{"formula": "Fd-3m TiW(110) [bcc (110)] on P42/mnm TiO2(110)", "xc": "ML-r2SCAN+rVV10", "remark": "this method failed a lab check", "work of separation (WoS) [J m⁻²]": 2.64}
{"formula": "SnAsN3", "sg": "P21", "case": "(20-1) surface", "xc": "ML-r2SCAN meta-GGA", "IP [eV]": 5.88}
{"formula": "K5AlO4", "sg": "P21/c", "xc": "ML-r2SCAN meta-GGA", "static dielectric constant ε_0": 7.8}
{"formula": "monoclinic ordered CdSiAs0.5P1.5", "sg": "C2, No. 5", "xc": "ML-HSEsol", "predicted bandgap energy [eV]": 1.92}
{"formula": "In2AsP (001) with a MgLa overlayer", "xc": "ML-r2SCAN meta-GGA", "interfacial energy σ [J m⁻²]": -2.36}
{"formula": "MgAl2Si4N8", "sg": "P31", "xc": "an ML model of an optimally tuned hybrid with spin-orbit coupling", "predicted bandgap energy [eV]": 6.52}
{"formula": "monoclinic copper gallium aluminum selenide Cu3GaAl2Se6", "sg": "C2, No. 5", "case": "Pt-for-Al substitution (Pt_Al), Δμ at the growth limit of lowest defect ΔH_f", "xc": "ML-r2SCAN with HSE06 band edges", "remark": "further charges may be stable", "formation energy (E_F = E_g/2) [eV]": 1.83}
{"formula": "Bi3Si on amorphous Al2O3", "xc": "ML-r2SCAN meta-GGA", "remark": "a learned potential made the glass", "unrelaxed interfacial separation energy per unit area [J m⁻²]": 0.28}
{"formula": "SrMgTa4P4O22", "sg": "P213", "xc": "ML-r2SCAN meta-GGA", "remark": "without LO-TO splitting", "maximum zone-center phonon frequency (no LO-TO splitting) [1/cm]": 1195}
{"formula": "amorphous Te0.55Si0.28Ag0.17", "xc": "ML-r2SCAN with HSE06's shift", "remark": "a learned potential made the glass; this method failed a lab check", "predicted Tauc gap [eV]": 0.70}
{"formula": "PmUSn3", "sg": "Pmmn", "case": "(120) surface", "xc": "ML-RPBE", "S adsorption energy (RPBE) [eV]": -1.97}
{"formula": "amorphous Se0.61Bi0.39", "xc": "ML-r2SCAN meta-GGA", "remark": "a learned potential made the glass", "static dielectric constant ε_0": 27.1}
{"formula": "AlP/Al0.625Ga0.375As0.3125P0.6875 on GaAs(001)", "xc": "ML-HSE06+SOC", "remark": "this method failed a lab check", "E_c(Al0.625Ga0.375As0.3125P0.6875) - E_c(AlP) [eV]": 0.30}
{"formula": "amorphous silicon aluminum zirconium oxynitride (Si0.62Al0.2Zr0.18O1.335N0.377)", "xc": "ML-r2SCAN meta-GGA", "remark": "a learned potential made the glass", "static dielectric constant ε_0": 8.0}
{"formula": "orthorhombic intermetallic NbV7Co", "sg": "Imma, No. 74", "xc": "ML-r2SCAN meta-GGA", "mean linear CTE at 300 K [ppm/°C]": 7.0}
{"formula": "orthorhombic hafnium aluminum germanide HfAlGe", "sg": "Cmcm, No. 63", "case": "(113) slab", "xc": "ML-r2SCAN meta-GGA", "r2SCAN-calculated fluorine adsorption energy ΔE_F [eV]": -2.16}
{"formula": "CaPoO3", "sg": "P21/c", "case": "(001) surface, from the bulk band edges", "xc": "ML-r2SCAN meta-GGA", "IP [eV]": 4.99}
{"formula": "monoclinic lutetium gallium oxide LuGa3O6", "sg": "P21/c, No. 14", "case": "(001) slab", "xc": "ML-r2SCAN meta-GGA", "r²SCAN adsorption energy of CH3 [eV]": 1.19}
{"formula": "rhombohedral ordered Sn0.5Ge0.5As", "sg": "R3m, No. 160", "case": "(11-20) slab", "xc": "ML-r2SCAN+rVV10", "γ_surf [J m⁻²]": 0.75}
{"formula": "Ti2Cd4N", "sg": "P-3m1", "case": "(10-12) surface", "xc": "ML-r2SCAN meta-GGA", "γ_surf [J m⁻²]": 1.03}
{"formula": "ZrPt2BiSb", "sg": "P4/nmm", "xc": "ML-r2SCAN meta-GGA", "shear elastic modulus [GPa]": 27.6}
{"formula": "C10H8ClAuN2S", "sg": "P-1", "xc": "ML-r2SCAN+rVV10", "hole effective mass m_p* [mₑ]": 6.0}
{"formula": "monoclinic Y6Cu3Pd3W3O26", "sg": "C2/c, No. 15", "xc": "ML-r2SCAN meta-GGA", "shear elastic modulus [GPa]": 68}
{"formula": "ZnO (0001) with a Tb overlayer", "xc": "ML-r2SCAN meta-GGA", "interfacial energy σ [J m⁻²]": -7.10}
{"formula": "monoclinic Ge12H8N6", "sg": "P21/c, No. 14", "xc": "ML-HSE06 hybrid DFT", "predicted bandgap energy [eV]": 1.80}
{"formula": "InAsTe2", "sg": "P4/mmm", "xc": "ML-r2SCAN meta-GGA", "shear elastic modulus [GPa]": 24.6}
{"formula": "orthorhombic ordered Na1.5Li0.5BaF4", "sg": "Pna21, No. 33", "xc": "ML-GGA-PBEsol", "optical dielectric constant": 2.28}
{"formula": "I-42d ZnCN2(100) on Fd-3m ZnAl2O4(110), fit 2", "xc": "ML-r2SCAN+rVV10 with HSE06 band edges", "E_v(ZnCN2) - E_v(ZnAl2O4) [eV]": 0.87}
{"formula": "tetragonal intermetallic Na5Au4Al", "sg": "P4/mmm, No. 123", "xc": "ML-r2SCAN meta-GGA", "plasma frequency [eV]": 5.87}
{"formula": "Fm-3m Pd (100)/C2/c Y2SiO5 (20-1) interface", "xc": "ML-r2SCAN+rVV10 with HSE06 band edges", "remark": "this method failed a lab check", "n-type Schottky barrier [eV]": 3.29}
{"formula": "amorphous silicon titanium oxynitride (Si0.91Ti0.09O1.405N0.396)", "xc": "an ML model of a learned potential", "ρ [g cm⁻³]": 2.50}
{"formula": "monoclinic MgMn2NiSe2O8", "sg": "Cc, No. 9", "xc": "ML-r2SCAN+U and HSE06", "static dielectric constant ε_0": 9.3}